Calculated results with some random noise added

Formula	Space group	System	Theory	+1/-1 thermodynamic level below the CBM [eV]
HfZrO4	Pc	N replacing an O atom, an ordered alloy	approximate HSE06	3.61